README: all listed values are machine-learned estimates of what the stated method would give and should not be cited as calculations or measurements. Some random noise has been added.

For La_Ge-Co_Si in zinc-blende SiGe (ordered alloy phase), the binding energy of the complex (positive if bound) for neutral pair from neutral constituents expected from ML-predicted hybrid DFT (HSE06) is about 2.02 eV.
Density functional theory with ML-predicted r2SCAN+rVV10 puts the relaxed work of separation for the TiN(001)-on-VB(111) interface carrying 8.6 Zr atoms per square nanometre (remark: this method has passed no lab check, and failed one on pairs that react) at 2.7 J m-2.
The predicted minimum segregation energy (interface minus semiconductor interior, at the most favourable site) for one B atom in place of a host Si atom at the boundary between Si(110) and a film of Ti₃Cu₄ (relaxed from COD 1525233) (remark: an idealized interface), using ML-predicted DFT (r2SCAN), is -1.5 eV.
In ML-predicted DFT (r2SCAN), the dopant segregation energy (positive if the dopant prefers the semiconductor interior to every interface site) associated with substitutional C on the Si site at an interface site in the NbAl₃ (D022)/Si(111) stack (remark: an idealized interface) is about -0.5 eV.
